Estimates, from a fitted model

# ML-estimated formation enthalpy [eV per atom]; ML-estimated average volume per atom [Å³]
AmBr2: -2.00 31.8
Y₂.₉₂Th₀.₀₈Fe₅O₁₂ (Ia-3d): -2.60 11.89
Y₂.₉₉Th₀.₀₁Fe₅O₁₂: -2.59 11.85
Pu5O3: -2.29 18.59
Co₁₇Th₂N₃: -0.24 11.94
ThSiS₄: -1.56 23.5
Cs2NaPuI6: -1.62 46.1
Fe₆Mn₂UBa₃: 0.07 21.4
CuPu: -0.15 20.2
SnThO₄: -3.08 13.71
In₃Th₅: -0.38 30.5
Pa0.96Sb0.04Cl5: -1.94 30.7
PuCaO₃: -3.47 14.34
Li₂CaGeTh₂O₇F₂: -3.35 12.89
NpO₃: -3.02 16.28
PuS2: -1.86 20.7
UGeS₄: -1.12 23.1
MgTh: -0.06 28.8
B₃PaO₇: -3.02 11.60
Pt₂Np: -0.88 18.71
CePo: -1.43 34.5
UBe5 (P6/mmm): -0.12 11.60
UAu13: -0.07 17.86
Ho4Pu3Fe3O15: -3.19 13.31
Y₂.₅₅Th₀.₄₅Fe₅O₁₂: -2.61 12.04
Ra₂Cl: -1.53 47.1
Pa₃CaK₂: 0.09 40.7
U₂Cs₄SiO₁₀: -2.96 19.29
AcS₂: -2.17 24.9
U₁.₉Ti₁.₁O₆: -3.57 12.62
Zr₀.₉₇Pu₀.₀₃H₁.₉₆: -0.57 9.31